Neural-network predictions for materials that may not exist (not calculations):

Formula, Method, Remark, Energy per unit area required to separate the layers [J/m^2]
BL TaOsSe4, ML-r2SCAN+rVV10, this method failed a lab check, 0.36
BL PtTeO3, ML-r2SCAN+rVV10, this method failed a lab check, 0.55
BL NbFeTe3, ML-r2SCAN+rVV10, this method failed a lab check, 0.34
BL SnSb2Te4, ML-r2SCAN+rVV10, this method failed a lab check, 0.33
bilayer Ca2N, ML-r2SCAN+rVV10, this method failed a lab check, 0.50
BL Zn3In2S6, ML-r2SCAN+rVV10, this method failed a lab check, 0.50
BL FeBr3, ML-r2SCAN+rVV10, this method failed a lab check, 0.20
BL AlTe, ML-r2SCAN+rVV10, this method failed a lab check, 0.21
bilayer ScPSe4, ML-r2SCAN+rVV10, this method failed a lab check, 0.25
BL AgC2NH2Te, ML-r2SCAN+rVV10, this method failed a lab check, 0.30
BL MnBi2Se4, ML-r2SCAN+rVV10, this method failed a lab check, 0.30
bilayer WCu2Te4, ML-r2SCAN+rVV10, this method failed a lab check, 0.34
BL TiFeS4, ML-r2SCAN+rVV10, this method failed a lab check, 0.37
BL InTeBr, ML-r2SCAN+rVV10, this method failed a lab check, 0.20
BL NbTe3, ML-r2SCAN+rVV10, this method failed a lab check, 0.41
BL ZrBiS4, ML-r2SCAN+rVV10, this method failed a lab check, 0.32
BL NbIrSe4, ML-r2SCAN+rVV10, this method failed a lab check, 0.35
bilayer CaPSe3, ML-r2SCAN+rVV10, this method failed a lab check, 0.21
BL MoI2O6, ML-r2SCAN+rVV10, this method failed a lab check, 0.64
BL CuI, ML-r2SCAN+rVV10, this method failed a lab check, 0.26
bilayer V2Te2O7F2, ML-r2SCAN+rVV10, this method failed a lab check, 0.79
bilayer CdPb2O2Cl2, ML-r2SCAN+rVV10, this method failed a lab check, 0.36
BL NaRe(H2O)2, ML-r2SCAN+rVV10, this method failed a lab check, 0.40
YCl3 bilayer (space group No. 151), ML-r2SCAN+rVV10, this method failed a lab check, 0.15
BL PdF4, ML-r2SCAN+rVV10, this method failed a lab check, 0.31
BL CrOCl, ML-r2SCAN+rVV10, this method failed a lab check, 0.24
bilayer MnHgTe4, ML-r2SCAN+rVV10, this method failed a lab check, 0.43
BL ScCl3, ML-r2SCAN+rVV10, this method failed a lab check, 0.16
BL GaSnTe, ML-r2SCAN+rVV10, this method failed a lab check, 0.24
BL HfNBr, ML-r2SCAN+rVV10, this method failed a lab check, 0.25
BL Ta2PdSe7, ML-r2SCAN+rVV10, this method failed a lab check, 0.34
BL Li2CrSe4, ML-r2SCAN+rVV10, this method failed a lab check, 0.30